Predictions of a model fitted to DFT

Formula  Symmetry  Case  Theory  Remark  Result
ZnCo2F9  C2  -  ML-r²SCAN+U  -  hole effective mass m$_p$* 12.7 m_e
amorphous SiHfYO$_x$N$_y$ (Si:Hf:Y = 66:20:14, O:N = 34:66)  -  -  ML-r2SCAN  a learned potential made the glass  static relative permittivity 12.4
Ca$_3$Al$_2$Ge$_3$O$_{12}$  Ia$\bar{3}$d, #230  neutral vacant O site, O-rich regime  ML-r2SCAN  -  E$_{form}$ 4.55 eV
Sb$_8$Se$_3$O$_9$(1$\bar{1}$0) slab  P$\bar{1}$, #2  from the bulk band edges  ML-HSE06  -  ionization potential (IP) 5.47 eV